Estimates, from a fitted model

Columns: ML-estimated energy gap [eV]; ML-estimated relative permittivity
Ba3Eu2Al4Se10 2.41, 10.7
PPb3Se4I 1.47, 48.6
Ce2Si5N2O10 3.60, 9.0
Sr2.63Y0.37Ge0.45Sb2.55Se8 1.12, 32.0
KTaSe3 0.70, 28.2
K2Cd(SO3)2 5.28, 7.9
Ba4FeN3O 0.59, 24.1
V3SiTe6 0.09, 19.7
Se0.96S0.04 1.92, 11.2
Ba2PN3 [Cmc21] 2.94, 16.6
Cd0.26Hg0.74S 1.10, 16.3
Si0.18Sn0.82O2 4.11, 12.8
Ba0.94Sr0.06O2 3.85, 14.6
AgZn1.7Hg0.3AlSe4 2.02, 9.5
AuSBr 1.88, 8.3
CuGa0.56In0.44Te2 1.14, 12.1